# Properties predicted by machine learning for possibly hypothetical materials (not calculations)

At the ML-r2SCAN meta-GGA level, the (100) facet of orthorhombic Hf$_3$W$_2$Si$_3$ (Ibam, No. 72) shows an E$_{vac}$ − E$_F$ of 4.19 eV.